Predictions of a model fitted to DFT for known or invented materials (not first-principles results)

[ML-DFT-HSE06] Mg2InSbTe2 (R3m), (01-12) surface, from the bulk band edges: VBM depth below vacuum = 5.37 eV
[ML-DFT-HSE06] Al3AsN2 (Pmmn), (101) surface, from the bulk band edges: VBM depth below vacuum = 5.21 eV
[ML-DFT-HSE06] Sc3SbO7 (Cmcm), (102) surface, from the bulk band edges: VBM depth below vacuum = 7.65 eV
[ML-DFT-r2SCAN] Y3InN4 (R-3m), (01-15) surface, from the bulk band edges: VBM depth below vacuum = 3.64 eV